Estimated by a model fitted to DFT

α-Al2O3 [R-3c], Sn on Al's site next to W on Al's site / ML-predicted DFT-HSE06 (remark: shallow levels aren't counted) / transition level ε(3-/2-) measured from the VBM 7.63 eV
orthorhombic Si₂N₂O [Cmc2₁, orthorhombic], manganese-selenium pair (Mn_Si–Se_N) / surrogate DFT-HSE06 (remark: shallow levels aren't counted) / transition level ε(1-/0) measured down from the CBM 3.3 eV
Si3N4 [P63/m], Sb migration by the interstitial mechanism, β-phase, charge -1 / ML-estimated DFT-HSE06 / migration barrier 0.32 eV
tetragonal SrTiO3 [I4/mcm], Mn on Sr's site next to Y on Sr's site / ML-predicted DFT-HSE06 (remark: shallow levels aren't counted) / transition level ε(0/1+) measured from the VBM 2.9 eV
wurtzite AlN, iron-oxygen pair (Fe_Al–O_N) / estimated DFT-HSE06 (remark: shallow levels aren't counted) / transition level ε(0/1+) measured from the VBM 2.34 eV
cubic CdTe, boron-nitrogen pair (B_Cd–Nᵢ) / estimated DFT-HSE06 (remark: shallow levels aren't counted) / transition level ε(1+/2+) measured from the VBM 0.05 eV
anatase TiO2 [I41/amd], F on O's site next to Re on Ti's site / surrogate DFT-HSE06 (remark: shallow levels aren't counted) / transition level ε(3+/4+) measured from the VBM 2.5 eV
rhombohedral LiTaO₃, Pdᵢ diffusion, +2 charge state / ML-predicted DFT-HSE06 / migration barrier 1.9 eV
wurtzite GaN, arsenic-manganese pair (As_Ga–Mn_Ga) / ML-estimated DFT-HSE06 / binding energy of the complex for As_Ga•• + Mn_Ga× -> (As_Ga–Mn_Ga)•• (positive = bound) 0.27 eV
CaF2 [Fm-3m], B on Ca's site next to a vacancy of F / ML-DFT-HSE06 / binding energy of the complex for B_Ca′ + V_F• -> (B_Ca–V_F)× (positive = bound) 1.59 eV
A-La₂O₃, fluorine-indium pair (F_O–In_La) / ML-DFT-HSE06 / binding energy of the complex for Fermi energy at mid-gap (positive = bound) 0.22 eV
cuprite (Cu₂O), zirconium-vacancy pair (Zr_Cu–V_O) / ML-DFT-HSE06 (remark: shallow levels aren't counted) / transition level ε(0/1+) measured from the VBM 1.45 eV
C-type Y₂O₃, tin-potassium pair (Sn_Y–Kᵢ) / surrogate DFT-HSE06 / binding energy of the complex for neutral defects (positive = bound) 2.7 eV
HfZrO4 [Pc], C on Zr's site next to Mn on Zr's site, an ordered alloy / estimated DFT-HSE06 / binding energy of the complex for C_Zr′ + Mn_Zr′′ -> (C_Zr–Mn_Zr)′′′ (positive = bound) 0.65 eV
monoclinic Ga₂O₃, zinc-copper pair (Zn_Ga–Cuᵢ) / surrogate DFT-HSE06 (remark: shallow levels aren't counted) / transition level ε(0/1+) measured from the VBM 2.4 eV
rutile SnO₂, Geᵢ diffusion, neutral / ML-estimated DFT-r2SCAN / migration barrier 0.6 eV
zircon (ZrSiO₄), titanium-hydrogen pair (Ti_Si–Hᵢ) / ML-DFT-HSE06 / binding energy of the complex for neutral defects (positive = bound) 1.55 eV
h-BN, boron-lithium pair (B_N–Li_B) / ML-estimated DFT-HSE06 (remark: shallow levels aren't counted) / transition level ε(1+/2+) measured from the VBM 1.44 eV
2H-WSe₂, molybdenum-silicon pair (Mo_W–Si_W) / estimated DFT-HSE06 / binding energy of the complex for neutral defects (positive = bound) -0.15 eV
2H-WS2 [P63/mmc], interstitial Be next to interstitial Li / ML-DFT-HSE06 / binding energy of the complex for neutral defects (positive = bound) 0.32 eV
bixbyite In₂O₃, tellurium-tungsten pair (Te_O–W_In) / ML-estimated DFT-HSE06 / binding energy of the complex for Fermi energy at mid-gap (positive = bound) 0.25 eV
zincblende ZnSe, diffusion of selenium-site fluorine via selenium vacancies, +3 charge state / surrogate DFT-HSE06 / migration barrier 1.59 eV
alpha-quartz SiO2 [P3221], F on O's site next to interstitial O / ML-predicted DFT-HSE06 / binding energy of the complex for F_O• + Oᵢ× -> (F_O–Oᵢ)• (positive = bound) 0.71 eV
α-BeO, silicon-strontium pair (Si_Be–Sr_Be) / ML-estimated DFT-HSE06 / binding energy of the complex for Si_Be•• + Sr_Be× -> (Si_Be–Sr_Be)•• (positive = bound) 0.21 eV